Estimated by a model fitted to DFT

Task: estimate the ML-estimated r2SCAN+rVV10 result for Cmcm YGe3(021) on Im-3m Mo(111).
Answer: work of separation W$_{sep}$ 3.6 J/m^2

Task: estimate the ML-estimated r2SCAN+rVV10 result for Pbcn W$_2$C (010) on Pm$\bar{3}$m HfRu (110).
Answer: work of separation W$_{sep}$ 4.7 J/m^2

Q: What does ML-estimated r2SCAN+rVV10 give for Pm$\bar{3}$m YZn (111) on Fm$\bar{3}$m Co (100)?
A: The work of separation W$_{sep}$ is 3.4 J/m^2.

Task: estimate the ML-estimated r2SCAN+rVV10 result for P$\bar{6}$2m Pd$_2$Si (10$\bar{1}$0) on C2/c SrSiO$_3$ (10$\bar{1}$) (remark: this method failed a lab check: work of separation).
Answer: work of separation W$_{sep}$ 1 J/m^2

Q: What does ML-estimated r2SCAN+rVV10 give for I4/mcm Co$_2$B (101) on Fm$\bar{3}$m Fe$_3$Al (100)?
A: The work of separation W$_{sep}$ is 4.6 J/m^2.

Q: What does ML-estimated r2SCAN+rVV10 give for Fm$\bar{3}$m YH$_2$ (110) on Cmcm FeAl$_6$ (001)?
A: The work of separation W$_{sep}$ is 1.9 J/m^2.

Task: estimate the ML-estimated r2SCAN+rVV10 result for P2$_1$3 RuSi (100) on Fm$\bar{3}$m Na$_2$O (111).
Answer: work of separation W$_{sep}$ 0.9 J/m^2

Task: estimate the ML-estimated r2SCAN+rVV10 result for P4/mmm CuAu(110) on I-42m Ag2ZnSnS4(103) (remark: this method failed a lab check: work of separation).
Answer: work of separation W$_{sep}$ 1.3 J/m^2

Q: What does ML-estimated r2SCAN+rVV10 give for C2/m NbAs2(001) on P213 RuSi(110) (remark: this method failed a lab check: work of separation)?
A: The work of separation W$_{sep}$ is 3.1 J/m^2.

Task: estimate the ML-estimated r2SCAN+rVV10 result for the Ga (010)/TiSi$_2$ (001) (C49 type) interface (remark: this method has passed no lab check, and failed one on pairs that react).
Answer: work of separation W$_{sep}$ 1.9 J/m^2

Task: estimate the ML-estimated r2SCAN+rVV10 result for R32 Ni$_3$S$_2$ (10$\bar{1}$1) on Pm$\bar{3}$m TiIr$_3$ (111).
Answer: work of separation W$_{sep}$ 2.7 J/m^2

Q: What does ML-estimated r2SCAN+rVV10 give for Im-3m Nb(110) on Pmmn TaNi3(010)?
A: The work of separation W$_{sep}$ is 5 J/m^2.

Task: estimate the ML-estimated r2SCAN+rVV10 result for P6$_3$/mmc Mg (0001) on Pm$\bar{3}$m YPt$_3$ (110).
Answer: work of separation W$_{sep}$ 3.7 J/m^2

Q: What does ML-estimated r2SCAN+rVV10 give for F-43m LiZnP(110) on C2/m Al2O3(100)?
A: The work of separation W$_{sep}$ is 0.6 J/m^2.

Q: What does ML-estimated r2SCAN+rVV10 give for Fm$\bar{3}$m DyH$_2$ (111) on Pm$\bar{3}$n V$_3$Sn (111)?
A: The work of separation W$_{sep}$ is 2.6 J/m^2.

Task: estimate the ML-estimated r2SCAN+rVV10 result for Pm-3m NbIr3(100) on F-43m BeTe(110) (remark: this method failed a lab check: work of separation).
Answer: work of separation W$_{sep}$ 2.7 J/m^2

Task: estimate the ML-estimated r2SCAN+rVV10 result for P4$_2$/mnm MnF$_2$ (101) on Cmcm MgTi$_2$O$_5$ (001).
Answer: work of separation W$_{sep}$ 1.1 J/m^2

Q: What does ML-estimated r2SCAN+rVV10 give for Im$\bar{3}$m Nb (100) on P6$_2$22 NbGe$_2$ (10$\bar{1}$0)?
A: The work of separation W$_{sep}$ is 4.1 J/m^2.

Task: estimate the ML-estimated r2SCAN+rVV10 result for Fm$\bar{3}$m Na$_2$O (111) on P6$_3$/mmc InGaO$_3$ (0001).
Answer: work of separation W$_{sep}$ 0.9 J/m^2

Q: What does ML-estimated r2SCAN+rVV10 give for P6/mmm HfB2(10-11) on Pnma Mg2SiO4(100) (remark: this method failed a lab check: work of separation)?
A: The work of separation W$_{sep}$ is 1.3 J/m^2.

Task: estimate the ML-estimated r2SCAN+rVV10 result for I4/mmm TiAl$_3$ (112) on R$\bar{3}$ ZnPdF$_6$ (01$\bar{1}$2) (remark: this method failed a lab check: work of separation).
Answer: work of separation W$_{sep}$ 4.9 J/m^2

Task: estimate the ML-estimated r2SCAN+rVV10 result for Zn(0001) on MgCO3(10−14) (calcite structure) (remark: this method failed a lab check: a work of adhesion's change between two substrates).
Answer: work of separation W$_{sep}$ 0.3 J/m^2

Task: estimate the ML-estimated r2SCAN+rVV10 result for Fm$\bar{3}$m PtSn$_2$ (110) on Fm$\bar{3}$m Pb (111).
Answer: work of separation W$_{sep}$ 1.1 J/m^2

Q: What does ML-estimated r2SCAN+rVV10 give for Fm$\bar{3}$m Ir (111) on Im$\bar{3}$m Fe (110)?
A: The work of separation W$_{sep}$ is 5.7 J/m^2.